Estimates for ideal, clean interfaces

{"formula": "I4/mmm Pt2Si(100) grown on I41/amd Mg2NF(101)", "xc": "surrogate r2SCAN+rVV10", "remark": "this method failed a lab check: work of separation", "separation work [J/m²]": 1.3}
{"formula": "I4/mcm Cr5B3(001) on Pm-3m YbIn(110)", "xc": "surrogate r2SCAN+rVV10", "separation work [J/m²]": 3.2}
{"formula": "Cu(111) on NaTaO3(001) (orthorhombic perovskite structure)", "xc": "surrogate r2SCAN+rVV10", "remark": "this method failed a lab check: a work of adhesion's change between two substrates", "ideal work of separation (W_sep) [J/m²]": 0.8}
{"formula": "Pa-3 MgSe2(110) on P42/m PdS(110)", "xc": "surrogate r2SCAN+rVV10", "separation work [J/m²]": 0.7}
{"formula": "P-3m1 SrZn2P2(0001) on Fm-3m CsF(100)", "xc": "surrogate r2SCAN+rVV10", "separation work [J/m²]": 0.4}
{"formula": "Fm-3m TaC(100) grown on I4/m Hf5Te4(100)", "xc": "surrogate r2SCAN+rVV10", "separation work [J/m²]": 0.7}
{"formula": "Cmcm HfTe5(021) on I41md NbP(101)", "xc": "surrogate r2SCAN+rVV10", "separation work [J/m²]": 1.4}
{"formula": "P63/mmc PtSn(10-10) on Fm-3m Ni(111)", "xc": "surrogate r2SCAN+rVV10", "separation work [J/m²]": 2.7}
{"formula": "Pm-3m Ti3InN(110) grown on Pm-3m FeNi3(110)", "xc": "surrogate r2SCAN+rVV10", "separation work [J/m²]": 4.5}
{"formula": "Re(0001) on O-ended PdCoO2(0001) (delafossite structure)", "xc": "surrogate r2SCAN+rVV10", "remark": "this method has passed no lab check, and failed one on pairs that react", "ideal work of separation (W_sep) [J/m²]": 3.9}
{"formula": "Pm-3m TmTl(110) grown on P21/c MoO2(100)", "xc": "surrogate r2SCAN+rVV10", "separation work [J/m²]": 2.5}
{"formula": "F-43m ZnS(110) grown on F-43m CuBr(110)", "xc": "surrogate r2SCAN+rVV10", "separation work [J/m²]": 0.8}